Estimates for ideal, clean interfaces

Calculations on Sb (0001) on rock salt-structured TiN (001) with ML-r2SCAN+rVV10 (remark: this method has passed no lab check, and failed one on pairs that react) yield a work of separation (WoS) of 0.7 J m⁻².
Calculations on P-3m1 CaMg2As2(0001) on P3121 GeO2(10-10) with ML-r2SCAN+rVV10 yield a work of interfacial separation of 2.2 J m⁻².
Calculations on InTe (100) (Fm-3m) on top of Ta4N5 (001) (I4/m) with ML-r2SCAN+rVV10 yield a work of interfacial separation of 1.4 J m⁻².
With ML-r2SCAN+rVV10, we obtain for Pnma HfSi(210) on P63/mmc Zn(0001) a work of interfacial separation of 1.8 J m⁻².
With ML-r2SCAN+rVV10, we obtain for CaPdF6 (11-20) (R-3) on top of Ba3V2O8 (0001) (R-3m) a work of interfacial separation of 0.5 J m⁻².
With ML-r2SCAN+rVV10, we obtain for Be (10-10) (P63/mmc) on top of ThNi2 (10-10) (P6/mmm) a work of interfacial separation of 4.4 J m⁻².
With ML-r2SCAN+rVV10, we obtain for Al(001) on PtSi(111) (MnP structure) (remark: this method has passed no lab check, and failed one on pairs that react) a work of separation (WoS) of 2.6 J m⁻².
Calculations on MnIr (101) (P4/mmm) on top of Cu3Au (111) (Pm-3m) with ML-r2SCAN+rVV10 yield a work of interfacial separation of 3.6 J m⁻².